Estimated by a model fitted to DFT

| Compound | Theory | Remark | Result |
|---|---|---|---|
| LuPd(110)/Yb₃Si₅(101̄1) stack | ML-predicted r2SCAN+rVV10 | - | work of separation per unit area 2.35 J m⁻² |
| Zn(0001) on a TiO2-terminated cubic perovskite-structured BaTiO₃(001) substrate | ML-predicted r2SCAN+rVV10 | this method failed a lab check: a work of adhesion's change between two substrates | interface separation energy 0.81 J m⁻² |
| Nb₃Sn(100)/ScRh₃(100) stack | ML-predicted r2SCAN+rVV10 | - | work of separation per unit area 5.35 J m⁻² |
| R-3m PdCoO2(0001) on Fdd2 PdF4(100) | ML-predicted r2SCAN+rVV10 | this method failed a lab check: work of separation | work of separation per unit area 3.84 J m⁻² |
| Au(100)/HfRu(110) stack | ML-predicted r2SCAN+rVV10 | - | work of separation per unit area 3.74 J m⁻² |
| Fm-3m LiF(100) on Fm-3m MgS(100) | ML-predicted r2SCAN+rVV10 | - | work of separation per unit area 0.36 J m⁻² |
| CoPt(100)/HgF₂(110) stack | ML-predicted r2SCAN+rVV10 | this method failed a lab check: work of separation | work of separation per unit area 2.45 J m⁻² |
| Pm-3m LaPd3(110) on P63/mcm Zr5Si3(10-11) | ML-predicted r2SCAN+rVV10 | - | work of separation per unit area 3.65 J m⁻² |